These calculated values have been blurred a little, so none is exact

| compound | space group | system | functional | remark | result |
|---|---|---|---|---|---|
| diamond-cubic carbon | Fd-3m | diffusion of interstitial Sb, +1 charge state, unpaired electrons: 2 | approximate DFT (r2SCAN) | The final single points moved r2SCAN's barrier by +0.16 eV, so it depends on the k-points, or on which electronic state a run finds; If the spin changes on the way, to 0 unpaired electrons, the barrier in r2SCAN could be as low as 5.20 eV; If the spin changes on the way, to 0 unpaired electrons, the barrier in HSE06 could be as low as 5.27 eV | barrier to long-range migration in three dimensions 6.03 eV |
| gallium monoarsenide | - | diffusion of interstitial C, neutral, unpaired electrons: 2 | approximate DFT (r2SCAN) | The search reached its limit of time before it had tried every likely hop, so a lower path is likelier than usual; If the spin changes on the way, to 0 unpaired electrons, the barrier in r2SCAN could be as low as 0.86 eV; If the spin changes on the way, to 0 unpaired electrons, the barrier in HSE06 could be as low as 0.87 eV | barrier to long-range migration in three dimensions 1.22 eV |
| garnet Y3Al5O12 | Ia-3d | diffusion of interstitial As, +3 charge state | approximate DFT (r2SCAN) | - | E_mig along [1 1 1] 0.74 eV |
| bulk 2H-tungsten(IV) selenide | P6_3/mmc | diffusion of interstitial Mo, +2 charge state, unpaired electrons: 4 | approximate DFT (r2SCAN) | r2SCAN's barrier changed by -0.13 eV from the smaller supercell to the larger, so it may not be converged in the cell's size | migration energy for two-dimensional diffusion in the (0 0 1) plane 0.67 eV |
| rhombohedral yttrium oxide fluoride | R-3m | diffusion of the Si_Y-V_Y complex, -2 charge state | approximate DFT (r2SCAN) | - | migration energy for two-dimensional diffusion in the (0 0 1) plane 3.33 eV |
| α-quartz silicon(IV) oxide | P3_221 | diffusion of the N_O-V_O complex, -1 charge state | approximate DFT (r2SCAN) | At the highest saddle the closed shell isn't the lowest electronic state | E_mig along [0 0 1] 5.13 eV |